amorphous Fe75Zr8B17 | ML-DFT-r2SCAN (remark: a learned potential made the glass) | formation energy: 0.02 eV per atom
a-Hf$_{0.76}$Mg$_{0.19}$Si$_{0.05}$O$_{1.81}$ | ML-r2SCAN+rVV10 (remark: a learned potential made the glass) | formation energy: -3.59 eV per atom
a-SiZrCaO$_{x}$N$_{y}$ (Si:Zr:Ca = 84:12:4, O:N = 32:68) | ML-r2SCAN+rVV10 (remark: a learned potential made the glass) | formation energy: -1.71 eV per atom
a-HfAlO$_{x}$N$_{y}$ (Hf:Al = 66:34, O:N = 50:50) | ML-r2SCAN+rVV10 (remark: a learned potential made the glass) | formation energy: -2.54 eV per atom
a-La$_{0.29}$Si$_{0.71}$ (mass density 2.482 g cm⁻³) | ML-r2SCAN+rVV10 (remark: a learned potential made the glass) | formation energy: -0.32 eV per atom
a-La$_{0.87}$Hf$_{0.09}$Si$_{0.04}$O$_{1.565}$ | ML-r2SCAN+rVV10 (remark: a learned potential made the glass) | formation energy: -3.68 eV per atom
a-Hf$_{0.9}$Zr$_{0.1}$O$_{x}$ | ML-r2SCAN+rVV10 (remark: a learned potential made the glass) | formation energy: -3.73 eV per atom
a-Ta$_{0.55}$Si$_{0.21}$Zr$_{0.16}$B$_{0.08}$O$_{2.235}$ | ML-r2SCAN+rVV10 (remark: a learned potential made the glass) | formation energy: -3.05 eV per atom
a-Si$_{0.61}$Ba$_{0.23}$Ge$_{0.16}$O$_{1.77}$ | ML-r2SCAN+rVV10 (remark: a learned potential made the glass) | formation energy: -2.87 eV per atom
a-Ta$_{0.67}$Cu$_{0.02}$Si$_{0.2}$N$_{0.11}$ | ML-DFT-r2SCAN (remark: a learned potential made the glass) | formation energy: -0.35 eV per atom
amorphous Ca83La8Mg9 | ML-DFT-r2SCAN (remark: a learned potential made the glass) | formation energy: 0.08 eV per atom
a-In$_{0.57}$Ga$_{0.36}$Zn$_{0.07}$O$_{1.47}$ | ML-r2SCAN+rVV10 (remark: a learned potential made the glass) | formation energy: -1.84 eV per atom
a-AlZrYO$_{x}$N$_{y}$ (Al:Zr:Y = 52:28:20, O:N = 68:32) | ML-r2SCAN+rVV10 (remark: a learned potential made the glass) | formation energy: -2.80 eV per atom
Mo$_{0.71}$W$_{0.29}$ metallic glass | ML-DFT-r2SCAN (remark: a learned potential made the glass) | formation energy: 0.37 eV per atom
amorphous Si82H18 at 2.364 g/cm³ | ML-r2SCAN+rVV10 (remark: a learned potential made the glass) | formation energy: 0.26 eV per atom
a-C-H (15 at.% H, balance C, mass density 3.156 g cm⁻³) | ML-r2SCAN+rVV10 (remark: a learned potential made the glass) | formation energy: 0.52 eV per atom
a-Al$_{0.79}$Ti$_{0.21}$O$_{1.605}$ | ML-r2SCAN+rVV10 (remark: a learned potential made the glass) | formation energy: -3.25 eV per atom
a-Zr$_{0.72}$Ti$_{0.13}$Si$_{0.1}$Hf$_{0.05}$O$_{2}$ | ML-r2SCAN+rVV10 (remark: a learned potential made the glass) | formation energy: -3.56 eV per atom
a-Al$_{0.44}$Ge$_{0.32}$Se$_{0.24}$ | ML-r2SCAN+rVV10 (remark: a learned potential made the glass) | formation energy: -0.31 eV per atom
a-B$_{0.52}$Si$_{0.22}$La$_{0.19}$Hf$_{0.07}$O$_{1.645}$ | ML-r2SCAN+rVV10 (remark: a learned potential made the glass) | formation energy: -3.00 eV per atom
a-Ti$_{0.56}$Si$_{0.22}$Hf$_{0.15}$Al$_{0.07}$O$_{1.965}$ | ML-r2SCAN+rVV10 (remark: a learned potential made the glass) | formation energy: -3.27 eV per atom
amorphous Co58B29Zr13 | ML-DFT-r2SCAN (remark: a learned potential made the glass) | formation energy: -0.16 eV per atom
a-W$_{0.52}$C$_{0.48}$ | ML-DFT-r2SCAN (remark: a learned potential made the glass) | formation energy: 0.23 eV per atom
amorphous Mo63W28P5Si4 oxynitride with 17% N | ML-r2SCAN+rVV10 (remark: a learned potential made the glass) | formation energy: -2.08 eV per atom